Wherever a method is named below, the value is a machine-learned estimate of what it would give, not a calculation or measurement. Some random noise has been added.

The ML-predicted r2SCAN value of the bulk-to-interface transfer energy (dopant energy at the best interface site minus that in the semiconductor) for an interstitial O atom sitting between the RhTe2 film and the Ge(110) surface (remark: an idealized interface) is 0.0 eV.
Q: What is the ML-predicted HSE06 pairing energy (isolated neutral defects minus neutral pair, positive if bound) for a complex of the W_Mo substitutional defect and Re on the Mo sublattice at nearest-neighbour separation in bulk 2H-MoS2? A: 0.5 eV.
For Cr at a site normally held by Si and N on a host lattice site in adjacent positions in the silicon lattice, the pair dissociation energy (energy needed to split the neutral pair into isolated neutral defects) at the ML-predicted HSE06 level of theory is about 2.6 eV.
Checked the ML-predicted HSE06 total binding energy (energy released on assembling the neutral cluster from isolated neutral defects) for a vacant site bordered by two Ga and two In in substitutional positions in silicon and got about 6.2 eV.
For a layer of TiN(001) on a substrate of TiSi-ended Ti5Si3(0001) (Mn5Si3 structure) with Mg at 9.8 atoms per nm² sandwiched between them (remark: not checked against measurements), we find the ML-predicted r2SCAN work of adhesion (energy per area to part the interface into relaxed surfaces, leaving the impurity where the energy is lower) to be 1.47 J/m2.
ML-predicted HSE06 puts the binding energy (energy released when two neutral defects form a neutral pair) for Al on the Ga sublattice next to an extra Pd atom between lattice sites in GaSb at about 0.6 eV.
With ML-predicted HSE06, the defect-pair binding energy for the Br-on-Se substitution and vanadium at a site normally held by Mo side by side in monolayer MoSe2 (remark: all defects neutral) is 1.7 eV.
The ML-predicted HSE06 number for the defect-pair binding energy (all species neutral, positive for attraction) of the first-neighbour pair formed by Fe occupying one Si site and In substituting for Ge in SiGe, ordered as zinc blende (the real alloy is random) is 0.31 eV.
In the case of the Ta_i defect added to a monovacancy with one Al substituted in its first shell in Si (Fd-3m) (remark: all defects neutral), the incremental interstitial binding energy from ML-predicted HSE06 is about 2.55 eV.
The ML-predicted HSE06 functional places the pair binding strength (energy by which the neutral pair lies below its separate neutral constituents) for the Ge vacancy next to substitutional Cu on the Si site in SiGe (F-43m) at about 1.39 eV.
For the bulk-to-interface transfer energy (dopant energy at the best interface site minus that in the semiconductor) for an interstitial Mo atom at the interface of ZrGe2 (C49) on Ge(001) (remark: an idealized interface), the ML-predicted r2SCAN value is about -2.5 eV.
If you need the relaxed separation energy per unit area for Nb(110) on polar orthorhombic hafnia-type HfO2(210) with an amount of F equivalent to 0.87 ML where the two meet (remark: not checked against measurements), ML-predicted r2SCAN gives 0.6 J/m².
